In place of calculations or measurements, all entries below give a machine-learned model's estimate of what the named method would yield. Some random noise has been added.

The estimated HSE06 hybrid DFT data give the E_bind for neutral pair from neutral constituents (energy cost of separating the pair) for the Fe(i)-Au(Hf) associate in ordered Hf0.5Zr0.5O2 (No. 7, ordered alloy structure) as 4.7 eV.
What does estimated HSE06 hybrid DFT give for the binding energy of the complex (> 0 is attractive) for neutral pair from neutral constituents of a pair made of a germanium atom occupying a cerium lattice site and a vacant cerium site in ceria (CeO$_2$) (Fm$\bar{3}$m)? about 2.36 eV.
In this work, the binding energy of the complex (neutral defects, > 0 is attractive) for a chromium–bromine defect pair (Cr(Mo)–Br(S)) in 2H-MoS₂ (P6₃/mmc) at the estimated HSE06 hybrid DFT level is about 1.27 eV.
Next is an adsorbed Ta atom with Sr at a site normally held by W as its nearest neighbour in ML WS$_{2}$, where estimated HSE06 hybrid DFT puts the neutral-pair binding energy (positive when the pair is more stable than its separate neutral parts) at 2.2 eV.
Estimated HSE06 hybrid DFT association energy (isolated defects minus complex) for neutral pair from neutral constituents for the chlorine-vacancy pair (Cl<sub>As</sub>–V<sub>B</sub>) in zinc-blende boron monoarsenide: 2.9 eV.
